amorphous Ti0.47B0.31Si0.22O1.082N0.509
functional: ML-DFT (r2SCAN)
remark: a learned potential made the glass
DC dielectric constant: 14

orthorhombic Hf3Sn5O16 (Cmmm)
functional: ML-DFT (r2SCAN)
r2SCAN electronic dielectric constant: 4.1

rhombohedral Sb (R-3m), isolated Ag impurity
functional: ML-r2SCAN+rVV10
solution enthalpy referenced to the pure solute element: 0.9 eV

4H-SiC(0001) contacted by Ho
functional: ML-DFT (r2SCAN)
interfacial energy σ: 0.7 J/m²

β-Al0.5In0.25Ga1.25O3/β-AlGaO3 heterostructure, pseudomorphic on β-In0.25Ga1.75O3(010)
functional: an ML model of a dielectric-dependent hybrid + SOC
remark: this method failed a lab check
VBO (first layer relative to the second layer): 0.1 eV

amorphous Si91O9 (density 2.224 g/cm³)
functional: ML-r2SCAN+rVV10
remark: a learned potential made the glass
Young modulus: 107 GPa

Fm-3m Li2S(110) on P4/nmm BaHCl(101)
functional: ML-r2SCAN+rVV10 with HSE06 band edges
VBO (film relative to the substrate): 0.6 eV

ScN (Fm-3m), C on N's site
functional: ML-r2SCAN with HSE06 band edges
remark: further charges may be stable
E(+1/0) - E_VBM: 0.1 eV